Neural-network predictions for real and hypothetical materials (not calculations):

Formula & Space group & System & Theory & Ionisation energy of the defect's deepest level with respect to the closer band edge [eV] \\
\hline
Sr2Rh2O5 & Ima2 & Te on O's site & ML-r²SCAN+rVV10, against HSE06's band edges & 0.6 \\
monoclinic InGa$_{2}$As$_{3}$ & Cc & gallium-site aluminum (AlGa) & ML-r²SCAN+rVV10, against HSE06's band edges & 0.11 \\
Bi2OSe2 & P4/nmm, no. 129 & aluminum substitutional on bismuth & ML-r²SCAN+rVV10, against HSE06's band edges & 0.24 \\
tetragonal LiCu$_{4}$Cd$_{10}$Ga$_{5}$Se$_{20}$ & I-4 & cadmium-site chromium (CrCd) & ML-r²SCAN, against HSE06's band edges & 0.44 \\
Li2SrHf2N4 & R-3m & interstitial Mg & ML-r²SCAN, against HSE06's band edges & 0.24 \\
monoclinic scandium orthoniobate & P2/c & interstitial niobium (Nb$_{\mathrm{i}}$) & ML-r²SCAN, against HSE06's band edges & 1.8 \\
α-zinc orthosilicate & - & zinc-site sodium (NaZn) & ML-r²SCAN, against HSE06's band edges & 1.5 \\
tetragonal Li$_{4}$Zn$_{3}$S$_{5}$ & P-4m2 & sulfur-site phosphorus (PS) & ML-r²SCAN, against HSE06's band edges & 1.2 \\